## amorphous Ni50Ti50
ML-r2SCAN results
remark: a learned potential made the glass
density: 6.55 g/cc

## glassy Al2O3-CaO-B2O3 (23 mol% CaO and 4.4 mol% B2O3, balance Al2O3)
ML-r2SCAN+rVV10 results
remark: a learned potential made the glass
density: 3.02 g/cc

## glassy B0.61Hf0.39OxNy (N/(N+O) = 0.34)
ML-r2SCAN+rVV10 results
remark: a learned potential made the glass
density: 5.70 g/cc

## amorphous La58S42 oxide
ML-r2SCAN+rVV10 results
remark: a learned potential made the glass
density: 5.01 g/cc

## amorphous Co98Hf2 oxide
ML-r2SCAN+rVV10 results
remark: a learned potential made the glass
density: 5.84 g/cc

## glassy Nb61Si26Te13
ML-r2SCAN+rVV10 results
remark: a learned potential made the glass
density: 7.09 g/cc

## glassy Se60Sb32As8
ML-r2SCAN+rVV10 results
remark: a learned potential made the glass
density: 5.08 g/cc

## melt-quenched amorphous Fe58P23Ga12Si7
ML-r2SCAN results
remark: a learned potential made the glass
density: 6.72 g/cc

## amorphous Zr46Sb10S32Te12
ML-r2SCAN+rVV10 results
remark: a learned potential made the glass
density: 5.61 g/cc

## amorphous Si75Ca25 oxynitride with 36% N
ML-r2SCAN+rVV10 results
remark: a learned potential made the glass
density: 2.76 g/cc

## glassy Y2O3-HfO2 (41.8 mol% Y2O3, balance HfO2)
ML-r2SCAN+rVV10 results
remark: a learned potential made the glass
density: 6.96 g/cc

## glassy Te92Al8
ML-r2SCAN+rVV10 results
remark: a learned potential made the glass
density: 5.53 g/cc

## glassy Bi2O3-SiO2-PbO (32.5 mol% PbO and 29.9 mol% Bi2O3, balance SiO2)
ML-r2SCAN+rVV10 results
remark: a learned potential made the glass
density: 7.09 g/cc

## glassy Ge35Te34Si21Se10
ML-r2SCAN+rVV10 results
remark: a learned potential made the glass
density: 4.72 g/cc

## glassy Hf0.78Zr0.17Si0.05O2
ML-r2SCAN+rVV10 results
remark: a learned potential made the glass
density: 8.49 g/cc

## melt-quenched amorphous Co63Zr16Si11Al10
ML-r2SCAN results
remark: a learned potential made the glass
density: 7.34 g/cc